Properties predicted by machine learning for possibly hypothetical materials (not first-principles results).

compound & space group & system & functional & remark & (0/1-) level relative to the valence band maximum [eV] \\
\hline
AgScGe$_{2}$O$_{6}$ & C2/c & antisite Sc on the Ge sublattice & ML-DD-RSH-CAM & further charges may be stable & 1.92 \\